Machine-learning estimates, not calculations

| Formula | Method | Remark | Work of separation [J/m²] |
|---|---|---|---|
| P-6m2 NbN(10-10) on P21/m TaS3(10-1) | surrogate r²SCAN+rVV10 | - | 0.43 |
| CsCl-type TmTl (100)/hexagonal NiSb (10-10) | surrogate r²SCAN+rVV10 | - | 2.55 |
| hexagonal YCu<sub>5</sub> (11-21)/cubic TiN (100) | surrogate r²SCAN+rVV10 | - | 1.84 |
| Ccce AuSn4(010) on Pm-3m YZn(100) | surrogate r²SCAN+rVV10 | - | 2.45 |
| cubic Fe (110)/monoclinic Nb<sub>6</sub>C<sub>5</sub> (11-1) | surrogate r²SCAN+rVV10 | - | 3.73 |
| orthorhombic Ba<sub>2</sub>ZnBi<sub>2</sub> (010)/cubic BaTe (100) | surrogate r²SCAN+rVV10 | - | 0.74 |
| cubic ZrOS (100)/delafossite CuCrO<sub>2</sub> (1-102) | surrogate r²SCAN+rVV10 | - | 1.49 |
| orthorhombic BaI<sub>2</sub> (101)/triclinic HfZrO<sub>4</sub> (101) [baddeleyite (-101)] | surrogate r²SCAN+rVV10 | - | 0.79 |
| orthorhombic SrRuO<sub>3</sub> (100)/trigonal Si<sub>3</sub>N<sub>4</sub> (10-10) | surrogate r²SCAN+rVV10 | this method failed a lab check: work of separation | 3.09 |
| I4/mcm Nb5Ge3(101) on Pm-3m NdZn(110) | surrogate r²SCAN+rVV10 | - | 2.79 |
| P6/mmm TaB2(10-11) on P4/mbm Mo3B2(201) | surrogate r²SCAN+rVV10 | - | 4.4 |
| Fdd2 Y3Ge5(011) on Cmcm TiSi2(010) | surrogate r²SCAN+rVV10 | - | 2.25 |